ML-r²SCAN+U predicts that Sr6Co7F26 (space group Cm) has a distance to the next conduction band of its spin of 0.05 eV. ML-r²SCAN+U predicts that Co2O8P2Pb (space group P21/c) has a distance to the next conduction band of its spin of 0.00 eV.